## PuTi2TlBr2Cl8 (#31)
ML-r2SCAN+rVV10 and HSE06 results
static ε_r: 10

## F solute in Ag at 750 K
ML-DFT (r2SCAN) results
Gibbs free energy of grain boundary segregation: -0.6 eV

## CaPb4S5 (#87)
ML-r2SCAN+rVV10 results
bulk modulus B_0: 60 GPa

## AlGeTe3 in bilayer form
ML-r2SCAN+rVV10 results
remark: this method failed a lab check
separation energy per unit area: 0.25 J m⁻²

## InxAl1−xP (x = 0.125)/Si1−xGex (x = 0.625) interface, pseudomorphic on GaAs0.625P0.375(110)
ML-HSE06 + spin-orbit coupling results
remark: this method failed a lab check
band offset CBM(Si0.375Ge0.625) − CBM(In0.125Al0.875P): 0.1 eV

## amorphous silicon scandium magnesium aluminum oxynitride (Sc/(Si+Sc+Mg+Al) = 0.26, Mg/(Si+Sc+Mg+Al) = 0.12, Al/(Si+Sc+Mg+Al) = 0.08, N/(N+O) = 0.23)
ML-DFT (r2SCAN) results
remark: a learned potential made the glass
estimated band gap including tail states: 3.3 eV

## (001)-oriented BaNiAl4 surface (#51)
an ML model of the study of adsorption in HSE06+D4 (starting from r2SCAN's structures) results
adsorption energy of nitrogen from HSE06 with the D4 dispersion correction: -1.1 eV

## (101)-oriented Sc3SiSb surface (#129)
ML-DFT (r2SCAN) results
surface energy γ: 1.1 J m⁻²

## C14Br7Cl2FN2O3 (#2)
ML-r2SCAN+rVV10 results
hole effective mass m_p*: 6 m_0

## ScHfV (Cmcm)
ML-DFT (r2SCAN) results
bulk modulus B_0: 80 GPa

## (111)-oriented PtIrSe4 surface (#10)
ML-DFT (r2SCAN) results
surface energy γ: 0.6 J m⁻²

## (0001)-oriented MgGe4Te5 surface (#166), from the bulk band edges
ML-DFT (r2SCAN) results
E_vac − E_VBM: 4.3 eV